Estimates for ideal, clean interfaces

Q: What does ML-estimated r²SCAN+rVV10 give for the Ir(111)–HfN(001) interface (remark: this method has passed no lab check, and failed one on pairs that react)?
A: The ideal work of separation (W_sep) is 4.35 J/m2.

Task: estimate the ML-estimated r²SCAN+rVV10 result for the TiN(001)–Si-terminated Ti₃SiC₂(0001) interface (remark: this method has passed no lab check, and failed one on pairs that react).
Answer: ideal work of separation (W_sep) 1.8 J/m2

Task: estimate the ML-estimated r²SCAN+rVV10 result for a film of rock-salt TbTe(100) on tetragonal CaHCl(001) (remark: this method failed a lab check: work of separation).
Answer: separation work 0.33 J/m2

Q: What does ML-estimated r²SCAN+rVV10 give for a film of cubic GaAs(110) on tetragonal LaOCl(001)?
A: The separation work is 0.2 J/m2.

Task: estimate the ML-estimated r²SCAN+rVV10 result for a film of fcc Cu(110) on tetragonal Mo₃B₂(110).
Answer: separation work 3.94 J/m2

Task: estimate the ML-estimated r²SCAN+rVV10 result for a film of rhombohedral Bi₃Se₄(0001) on AlB2-type YSi₂(10-11).
Answer: separation work 0.67 J/m2

Q: What does ML-estimated r²SCAN+rVV10 give for a film of rhombohedral LiPb(10-11) on Cu3Au-type PaIr₃(100)?
A: The separation work is 2.95 J/m2.

Q: What does ML-estimated r²SCAN+rVV10 give for P6/mmm LaGa2(10-12) on Pm-3m TiIr3(110)?
A: The separation work is 3.74 J/m2.

Task: estimate the ML-estimated r²SCAN+rVV10 result for a film of hexagonal TaB₂(10-11) on orthorhombic MoP₂(111).
Answer: separation work 2.16 J/m2

Q: What does ML-estimated r²SCAN+rVV10 give for Pm-3m LuPd(110) on Pm-3m FeNi3(100)?
A: The separation work is 3.76 J/m2.

Q: What does ML-estimated r²SCAN+rVV10 give for Pbam Ti9Se2(010) on Fm-3m Cu(100)?
A: The separation work is 2.39 J/m2.

Q: What does ML-estimated r²SCAN+rVV10 give for Pm-3n Nb3Sn(100) on P6/mmm CoSn(10-10)?
A: The separation work is 3.61 J/m2.

Task: estimate the ML-estimated r²SCAN+rVV10 result for Cmce CoGe2(111) on P-6m2 TaN(10-10).
Answer: separation work 1.41 J/m2

Task: estimate the ML-estimated r²SCAN+rVV10 result for a film of rhombohedral Bi₄Se₃(0001) on hexagonal ZnS(10-10) (remark: this method failed a lab check: work of separation).
Answer: separation work 0.34 J/m2

Q: What does ML-estimated r²SCAN+rVV10 give for a film of cubic SnF₃(111) on 6H SiC(0001)B?
A: The separation work is 2.32 J/m2.

Q: What does ML-estimated r²SCAN+rVV10 give for a film of tetragonal V₈N(110) on tetragonal BaTiO₃(210) (remark: this method failed a lab check: work of separation)?
A: The separation work is 2.63 J/m2.

Q: What does ML-estimated r²SCAN+rVV10 give for a film of cubic Ta₃Al₂C(100) on C49 ZrSi₂(010)?
A: The separation work is 3.91 J/m2.

Task: estimate the ML-estimated r²SCAN+rVV10 result for Sr(111) on SrO-ended SrTiO3(001) (cubic perovskite structure) (remark: this method failed a lab check: a work of adhesion's change between two substrates).
Answer: ideal work of separation (W_sep) 0.74 J/m2

Q: What does ML-estimated r²SCAN+rVV10 give for a film of orthorhombic HfSi₂(021) on cubic Co₂MnSi(110)?
A: The separation work is 3.36 J/m2.

Q: What does ML-estimated r²SCAN+rVV10 give for a film of tetragonal CuGaSe₂(110) on cubic Li₃Sb(110)?
A: The separation work is 0.72 J/m2.

Task: estimate the ML-estimated r²SCAN+rVV10 result for a film of cubic Fe(110) on orthorhombic Sr₂SnS₄(100) (remark: this method failed a lab check: work of separation).
Answer: separation work 1.45 J/m2

Task: estimate the ML-estimated r²SCAN+rVV10 result for a film of hexagonal YGa₂(10-11) on orthorhombic BaCu₂Se₂(100) (remark: this method failed a lab check: work of separation).
Answer: separation work 2 J/m2

Task: estimate the ML-estimated r²SCAN+rVV10 result for a film of hexagonal Mo₂GaC(0001) on orthorhombic Zn₂SnO₄(101) [spinel (111)] (remark: this method failed a lab check: work of separation).
Answer: separation work 2.86 J/m2

Q: What does ML-estimated r²SCAN+rVV10 give for CuPd(110) on MgSiN2(100) (β-NaFeO2 structure) (remark: this method failed its lab check)?
A: The ideal work of separation (W_sep) is 2.11 J/m2.

Q: What does ML-estimated r²SCAN+rVV10 give for a film of hexagonal Mg(0001) on β-YSF(0001) (remark: this method failed a lab check: work of separation)?
A: The separation work is 0.54 J/m2.

Q: What does ML-estimated r²SCAN+rVV10 give for the Be(0001)–Mg-terminated KMgF₃(001) interface (remark: this method failed a lab check: a work of adhesion's change between two substrates)?
A: The ideal work of separation (W_sep) is 0.37 J/m2.

Q: What does ML-estimated r²SCAN+rVV10 give for the Ti(0001)–RhSi(001) interface (remark: this method has passed no lab check, and failed one on pairs that react)?
A: The ideal work of separation (W_sep) is 4.33 J/m2.

Task: estimate the ML-estimated r²SCAN+rVV10 result for Ni(001) on IrO2(110) (rutile structure) (remark: this method has passed no lab check, and failed one on pairs that react).
Answer: ideal work of separation (W_sep) 3.15 J/m2

Task: estimate the ML-estimated r²SCAN+rVV10 result for Pbcn Mo2C(010) on Pnnm RuSb2(010) (remark: this method failed a lab check: work of separation).
Answer: separation work 2.63 J/m2

Q: What does ML-estimated r²SCAN+rVV10 give for a film of orthorhombic Ir₂Si(001) on B₂₇-TiB(101)?
A: The separation work is 5.38 J/m2.

Task: estimate the ML-estimated r²SCAN+rVV10 result for a film of hexagonal TaB₂(10-12) on half-Heusler YPtSb(110) (remark: this method failed a lab check: work of separation).
Answer: separation work 3.05 J/m2

Q: What does ML-estimated r²SCAN+rVV10 give for a film of bcc Li(100) on CsCl-type TmTl(110)?
A: The separation work is 1.42 J/m2.